Machine-learning estimates for real and hypothetical materials:

ML-r2SCAN run on KYAu4 (Pm-3m) finished: ΔEf = -0.50 eV/atom
ML-r2SCAN run on BaHfMn2Cu14 (P4/m) finished: G = 38.7 GPa
ML-HSE06 run on K2CaCl6 (C2/m) finished: predicted VBM–CBM gap = 3.91 eV
ML-r2SCAN+rVV10 run on Mn3RuSb4 (P-3m1) finished: ΔEf = -0.21 eV/atom
ML-r2SCAN run on CaMg4Mn2 (Cmmm) finished: G = 23.2 GPa
ML-r2SCAN run on La3GaO (Pm-3m) finished: average linear thermal expansion coefficient at 300 K = 10.5 ×10⁻⁶ K⁻¹
an ML model of a dielectric-dependent hybrid + SOC run on β-In0.5Al0.5GaO3–β-Ga2O3 heterointerface grown on β-In0.25Ga1.75O3(010) (remark: this method failed a lab check) finished: conduction band lineup (β-Ga2O3 measured from β-Al0.5In0.5GaO3) = 0.02 eV
ML-r2SCAN run on Mn5Te7 (I4mm), (110) surface finished: electron work function = 5.05 eV